Estimated by a model fitted to DFT

{"formula": "Se1 Zn1", "sg": "F-43m, No. 216", "case": "migration of the Si_{Zn}–V_{Zn} pair, zinc-blende, q=-2", "xc": "surrogate r2SCAN meta-GGA", "migration barrier [eV]": 1.6}
{"formula": "Ga1 N1", "sg": "P6_3mc, No. 186", "case": "migration of the B interstitial, wurtzite, q=-1", "xc": "estimated r2SCAN meta-GGA", "migration barrier [eV]": 1.82}
{"formula": "Ge1 O2", "sg": "P3_121, No. 152", "case": "migration of the W interstitial, α-quartz, q=+6", "xc": "surrogate HSE06 hybrid DFT", "migration barrier [eV]": 1.71}
{"formula": "In1 P1", "sg": "F-43m, No. 216", "case": "migration of the Cl_{P}–V_{P} pair, zinc-blende, q=+3", "xc": "ML-predicted r2SCAN meta-GGA", "migration barrier [eV]": 2.22}
{"formula": "ZnO", "sg": "P63mc", "case": "Co migration by the interstitial mechanism, wurtzite, charge +3", "xc": "ML-estimated r2SCAN meta-GGA", "migration barrier [eV]": 1.29}
{"formula": "Be1 O1", "sg": "P6_3mc, No. 186", "case": "migration of the C interstitial, wurtzite, q=0", "xc": "surrogate r2SCAN meta-GGA", "migration barrier [eV]": 1.69}
{"formula": "LaAlO3", "sg": "R-3c", "case": "Mo migration by the interstitial mechanism, rhombohedral, charge 0", "xc": "ML-r2SCAN meta-GGA", "migration barrier [eV]": 1.57}
{"formula": "Ca1 F2", "sg": "Fm-3m, No. 225", "case": "migration of the S_{F}–V_{F} pair, fluorite-type, q=-2", "xc": "ML-predicted r2SCAN meta-GGA", "migration barrier [eV]": 2.9}
{"formula": "B1 N1", "sg": "P6_3/mmc, No. 194", "case": "migration of the Co interstitial, hexagonal, q=+2", "xc": "estimated r2SCAN meta-GGA", "migration barrier [eV]": 0.43}
{"formula": "SnO", "sg": "P4/nmm", "case": "C migration by the interstitial mechanism, tetragonal, charge +4", "xc": "ML-r2SCAN meta-GGA", "migration barrier [eV]": 1.23}
{"formula": "O4 Si1 Zr1", "sg": "I4_1/amd, No. 141", "case": "migration of the vanadium interstitial, zircon-type, q=+3", "xc": "ML-predicted r2SCAN meta-GGA", "migration barrier [eV]": 0.64}
{"formula": "O2 Ti1", "sg": "I4_1/amd, No. 141", "case": "migration of the Fe interstitial, anatase, q=+4", "xc": "surrogate r2SCAN meta-GGA", "migration barrier [eV]": 0.99}
{"formula": "ordered In0.5Ga0.5As", "sg": "P-4m2, No. 115", "case": "migration of the Si interstitial, ordered zinc-blende, q=0", "xc": "ML-predicted r2SCAN meta-GGA", "migration barrier [eV]": 0.63}
{"formula": "SiC", "sg": "P63mc", "case": "Ti migration by the vacancy mechanism, 4H, on C's site, paired with a vacancy of C, charge -1", "xc": "ML-predicted HSE06 hybrid DFT", "migration barrier [eV]": 4.34}
{"formula": "O2 Zr1", "sg": "P2_1/c, No. 14", "case": "migration of the Se interstitial, monoclinic, q=+2", "xc": "ML-HSE06 hybrid DFT", "migration barrier [eV]": 2.63}
{"formula": "GaP", "sg": "F-43m", "case": "F migration by the vacancy mechanism, zinc-blende, on P's site, paired with a vacancy of P, charge +3", "xc": "estimated HSE06 hybrid DFT", "migration barrier [eV]": 2.69}
{"formula": "Cd1 Te1", "sg": "F-43m, No. 216", "case": "migration of the Ge interstitial, zinc-blende, q=-2", "xc": "ML-predicted r2SCAN meta-GGA", "migration barrier [eV]": 0.83}
{"formula": "TiC", "sg": "Fm-3m", "case": "Cr migration by the vacancy mechanism, rock-salt, on Ti's site, paired with a vacancy of Ti", "xc": "ML-estimated r2SCAN meta-GGA", "migration barrier [eV]": 5.19}
{"formula": "La2 O3", "sg": "P-3m1, No. 164", "case": "migration of the Br interstitial, hexagonal, q=+3", "xc": "surrogate r2SCAN meta-GGA", "migration barrier [eV]": 1.63}
{"formula": "Te1 Zn1", "sg": "F-43m, No. 216", "case": "migration of the Fe interstitial, zinc-blende, q=+3", "xc": "ML-predicted r2SCAN meta-GGA", "migration barrier [eV]": 0.76}
{"formula": "Si", "sg": "Fd-3m, No. 227", "case": "migration of the Pt interstitial, diamond-cubic, q=+2", "xc": "surrogate r2SCAN meta-GGA", "migration barrier [eV]": 0.77}
{"formula": "Se2 W1", "sg": "P6_3/mmc, No. 194", "case": "migration of the Be interstitial, bulk 2H, q=+2", "xc": "estimated HSE06 hybrid DFT", "migration barrier [eV]": 0.93}
{"formula": "O2 Sn1", "sg": "P4_2/mnm, No. 136", "case": "migration of the Mo interstitial, rutile, q=+2", "xc": "ML-estimated r2SCAN meta-GGA", "migration barrier [eV]": 1.19}
{"formula": "Al1 As1", "sg": "F-43m, No. 216", "case": "migration of the He interstitial, zinc-blende, q=0", "xc": "ML-predicted r2SCAN meta-GGA", "migration barrier [eV]": 0.82}